Machine-learning estimates, not calculations

* HfO2 [Pca21], interstitial H next to interstitial vanadium (V, which isn't a vacancy): surrogate hybrid DFT (HSE06) pairing energy (energy cost of separating the pair) for (H_i-vanadium_i)[+4] from H_i[+1] + vanadium_i[+3] -0.34 eV